# Approximate values from a learned model

With ML-r2SCAN meta-GGA, we obtain for tetragonal CaLa2SnC [P4/mmm] a cohesive energy with spin-orbit coupling of 4.67 eV/atom. With ML-r2SCAN meta-GGA, we obtain for trigonal Zr4In2Ga [P-3m1] a cohesive energy with spin-orbit coupling of 4.58 eV/atom. With ML-r²SCAN+rVV10, we obtain for monoclinic CuGe3P4 [Pm] a cohesive energy with spin-orbit coupling of 3.87 eV/atom. Calculations on C8H20GeBrN4O2 [C2/c] with ML-r²SCAN+rVV10 yield a cohesive energy with spin-orbit coupling of 4.16 eV/atom. Calculations on trigonal CsPbScCl6 [P-31c] with ML-r²SCAN+rVV10 yield a cohesive energy with spin-orbit coupling of 3.70 eV/atom. Calculations on tetragonal HfNi2Zn [P4/mmm] with ML-r2SCAN meta-GGA yield a cohesive energy with spin-orbit coupling of 4.52 eV/atom. Calculations on YGa3Au [Pm-3m] with ML-r2SCAN meta-GGA yield a cohesive energy with spin-orbit coupling of 3.70 eV/atom. Calculations on Ag3ScCl8 [P-43m] with ML-r²SCAN+rVV10 yield a cohesive energy with spin-orbit coupling of 3.16 eV/atom. Calculations on tetragonal ordered Y2Te2.5Se0.4375S0.0625 [I4/mmm] with ML-r²SCAN+rVV10 yield a cohesive energy with spin-orbit coupling of 4.85 eV/atom. Calculations on monoclinic Mo2NiPt8 [C2/m] with ML-r2SCAN meta-GGA yield a cohesive energy with spin-orbit coupling of 5.44 eV/atom. Calculations on cubic Po12AlO20 [I23] with ML-r2SCAN meta-GGA yield a cohesive energy with spin-orbit coupling of 3.32 eV/atom. Calculations on monoclinic CsNaGeO3 [C2/c] with ML-r2SCAN meta-GGA yield a cohesive energy with spin-orbit coupling of 4.24 eV/atom. Calculations on Hg3SnO2F6 [R-3m] with ML-r²SCAN+rVV10 yield a cohesive energy with spin-orbit coupling of 3.09 eV/atom. Calculations on monoclinic Sb4PdO7 [C2/m] with ML-r2SCAN meta-GGA yield a cohesive energy with spin-orbit coupling of 4.03 eV/atom. With ML-r²SCAN+rVV10, we obtain for rhombohedral CsLiTlSb [R3m] a cohesive energy with spin-orbit coupling of 2.23 eV/atom. With ML-r2SCAN meta-GGA, we obtain for monoclinic AuZn8Sn2 [C2/m] a cohesive energy with spin-orbit coupling of 1.89 eV/atom.